Source of all values: a machine-learned model estimating the named method's output, not calculations or measurements. Some random noise has been added.

For the segregation energy (minimum dopant energy over interface sites minus its energy within the semiconductor) of an interface between ZrC (rock salt) and Ge(110) containing substitutional Bi on the Ge site (remark: an idealized interface), ML-r2SCAN yields -1.5 eV.
If you need the segregation energy (dopant energy at the best interface site minus that inside the semiconductor) for the Ru_i defect at the SiGe(001) face beneath a layer of amorphous Dy0.9Si0.1O1.55 (remark: an idealized interface; a learned potential made the glass), ML-r2SCAN gives -0.2 eV.
The ML-HSE06 result for the defect-defect binding energy of Ge with the Cu interstitial sitting right next to vanadium at an interstitial site (remark: all defects neutral) is about 1.20 eV.
ML-HSE06 pair binding energy (neutral charge states, negative if unbound) for wurtzite BeO containing the In_Be substitutional defect and a single Pt atom replacing Be as nearest neighbours: 1.0 eV.
